These calculated values have been blurred a little, so none is exact

zinc-blende GaP (F-43m), one N atom in place of a host P atom paired with N on the P sublattice at nearest-neighbour distance by approximate HSE06 => transition level above valence band (0/-1) 1.92 eV
wurtzite AlN, substitutional boron on the aluminum sublattice next to carbon on the nitrogen site by approximate HSE06 => ε(0/-1) − E_V 1.68 eV
bulk 2H-WSe2, Mo on the W sublattice next to the P-on-Se substitution by approximate HSE06 => 0/-1 ionization level above the VBM -0.28 eV
4H-SiC, boron atom occupying a silicon site beside a boron atom occupying a carbon site by approximate HSE06 (remark: at or just beyond a band edge in HSE06) => transition level above valence band (+1/0) 0.36 eV
β-Ga2O3 (C2/m), Ga_i interstitial beside substitutional sulfur on the oxygen sublattice by approximate HSE06 (remark: S_O–Ga_i(+3) may not be converged) => transition level for +3/+1 relative to the VBM 3.59 eV
polar orthorhombic HfO2, Sr replacing a Hf atom next to Sr on the Hf site by approximate HSE06 => ε(-2/-4) above the valence band maximum 1.96 eV
Si-I, Au occupying one Si site as a nearest neighbour of C on the Si sublattice by approximate HSE06 => +1/0 charge-state transition energy above the VBM 0.05 eV
Si2N2O (Cmc21), N vacancy by approximate HSE06 (remark: v_N can rearrange into a lower defect) => -1/-2 charge-state transition energy above the VBM 6.14 eV
HfZrO4 (Pc), nearest-neighbor pair of a W atom occupying a Hf site and a Si atom occupying a Hf site, an ordered alloy by approximate HSE06 => transition level for +1/0 relative to the VBM 3.69 eV
m-ZrO2, F-on-O substitution immediately neighbouring F on the O sublattice by approximate HSE06 (remark: at or just beyond a band edge in HSE06) => 0/-1 charge-state transition energy above the VBM 5.36 eV
cubic AlAs, nearest-neighbor pair of a missing As atom and substitutional O on the As sublattice by approximate HSE06 (remark: the host may rearrange around O_As–v_As(0); the host may rearrange around O_As–v_As(-1); O_As–v_As can rearrange into a lower defect) => E(0/-1) − E_VBM 1.22 eV
c-In2O3, Mo on In's site next to Zr on In's site by approximate HSE06 => +3/+2 thermodynamic level (from VBM) 1.58 eV
bixbyite Sc2O3, substitutional Zr on the Sc site paired with a single Sc vacancy at nearest-neighbour distance by approximate HSE06 (remark: at or just beyond a band edge in HSE06) => -2/-4 ionization level above the VBM 5.67 eV
hexagonal GaN, Ca atom occupying a Ga site beside an As atom occupying a N site by approximate HSE06 (remark: As_N–Ca_Ga can rearrange into a lower defect) => ε(+1/0) above the valence band maximum 0.82 eV
α-Ge, C on Ge's site next to C on Ge's site by approximate HSE06 => transition level above valence band (0/-1) 0.69 eV
diamond, S on C's site by approximate HSE06 => 0/-1 ionization level above the VBM 5.08 eV
alpha-Al2O3, Hf at a site normally held by Al with one N atom in place of a host O atom as its nearest neighbour by approximate HSE06 => +1/0 ionization level above the VBM 2.77 eV
fluorite CaF2, F atom at an interstitial site beside O substituting for F by approximate HSE06 => thermodynamic charge transition level (0/-1) from the valence band 3.54 eV
2H-WS2 (P63/mmc), Re_W substitution paired with a H interstitial by approximate HSE06 => E(+2/0) − E_VBM -0.25 eV
B4 ZnO, complex of In in place of one Zn atom and a V_O vacancy by approximate HSE06 => energy of the +3/+1 transition above the valence band top 1 eV
rutile GeO2 (P42/mnm), F_O-V_Ge complex by approximate HSE06 (remark: F_O–v_Ge can rearrange into a lower defect) => transition level above valence band (-2/-3) 1.96 eV
cubic BAs (F-43m), vacancy left by a missing B atom directly beside an extra H atom between lattice sites by approximate HSE06 => transition level above valence band (-1/-2) 1.25 eV